README: all listed values are machine-learned estimates of what the stated method would give and should not be cited as calculations or measurements. Some random noise has been added.

For Cu(111) on LiF(110) (rock salt structure) with 13.4 atoms/nm² of O trapped beneath the film (remark: this method failed a lab check: a work of adhesion's change between two substrates), the work of separation expected from surrogate r2SCAN+rVV10 is about 0.5 J/m2.
The surrogate HSE06 functional places the stepwise interstitial binding energy for the defect in germanium made by adding one Mn atom in an interstitial position to a monovacancy with two Be substituted in its first shell (remark: all defects neutral) at about 2.7 eV.
We consider the H_S substitutional defect with a single O atom replacing S as its nearest neighbour in bulk 2H-WS2, for which the surrogate HSE06 neutral-state binding energy is 0.0 eV.
Using surrogate HSE06, we find that the pairing energy (isolated neutral defects minus neutral pair, positive if bound) for the first-neighbour pair formed by an extra H atom between lattice sites and the Sb_O substitutional defect in wurtzite ZnO is 1.5 eV.
